* TeS$_{4}$O$_{14}$ in P2$_{1}$/c, #14: ML-r2SCAN static k value 10.6
* In$_{2}$ZnGeN$_{4}$ in Cc, #9: ML-r²SCAN+rVV10 shear modulus G 72 GPa
* In0.625Al0.375As0.5625Sb0.4375/In0.9375Al0.0625As0.8125Sb0.1875 on InAs(001): ML-HSE06+SOC (remark: this method failed a lab check) CBO (In$_{0.9375}$Al$_{0.0625}$As$_{0.8125}$Sb$_{0.1875}$ relative to In$_{0.625}$Al$_{0.375}$As$_{0.5625}$Sb$_{0.4375}$) -0.59 eV
* Ge–Si–Te–S glass (18 at.% Ge, 14 at.% Si, 44 at.% Te and 24 at.% S): ML-r²SCAN+D3 (remark: a learned potential made the glass) predicted band gap excluding tail states 1.29 eV
* CaTiO$_{3}$(001)/BaMg$_{2}$P$_{2}$(0001): ML-r²SCAN+rVV10 with HSE06 band edges VBO (CaTiO$_{3}$ relative to BaMg$_{2}$P$_{2}$) -3.15 eV
* CuF$_{2}$Se$_{2}$O$_{6}$ in P2$_{1}$/c, #14: ML-r²SCAN and HSE06 static k value 5.36
* Si–Te–Se glass (8 at.% Si, 79 at.% Te and 13 at.% Se): ML-r²SCAN+rVV10 (remark: a learned potential made the glass) density ρ 5.27 g/cm^3
* zinc calcium zirconium oxide glass (Ca/(Zn+Ca+Zr) = 0.37, Zr/(Zn+Ca+Zr) = 0.12): ML-r²SCAN+rVV10 (remark: a learned potential made the glass) Young's modulus 85 GPa
* Ca3Mg2Ga4 in C2/m: ML-r2SCAN bulk modulus 43.9 GPa
* (116) Ga$_{2}$V surface in I4$_{1}$/amd, #141: ML-r2SCAN WF 4.41 eV
* SnZrSiO$_{6}$ in P2/c, #13: ML-r2SCAN electron effective mass m* 0.77 m0
* (110) Pt$_{7}$YN$_{2}$ surface in C2/m, #12: ML-BEEF-vdW, on RPBE's structures H adsorption energy (BEEF-vdW) -0.59 eV
* OsRuCa$_{2}$O$_{6}$ in P2$_{1}$/m, #11: ML-r2SCAN bulk modulus 192 GPa
* BeV$_{4}$Cl$_{6}$ in Pbam, #55, at 300 K: ML-r2SCAN lattice thermal conductivity κ$_{l}$ in the absence of isotopic disorder 2.90 W/(m K)
* Pb(001)/CaWO$_{4}$(001) (scheelite type) interface: ML-r²SCAN+rVV10 with HSE06 band edges n-type Schottky barrier 1.00 eV
* zirconium calcium oxide glass (Ca/(Zr+Ca) = 0.09): ML-r²SCAN+rVV10 (remark: a learned potential made the glass) Young's modulus 133 GPa